| Formula | Symmetry | Functional | Result |
|---|---|---|---|
| lanthanum yttrium rhodium germanide (LaYRh2Ge4) | Immm | ML-DFT-r2SCAN | interband part of Im ε(ω) at a photon energy of 1.25 eV 20.4 |
| B2 N3 Ni2 Sc3 | I4/mmm | ML-DFT-r2SCAN | shear sound velocity 5.02 km s⁻¹ |
| Ba1 H1 P12 Pa4 Sr6 | P-1 | ML-r2SCAN + SOC | hole-band spin splitting 0.00 meV |
| sodium cobalt sulfide (NaCoS2) | P21 | ML-r2SCAN + SOC | coefficient α of the linear-in-k spin splitting in the conduction band 0.0934 eV Å |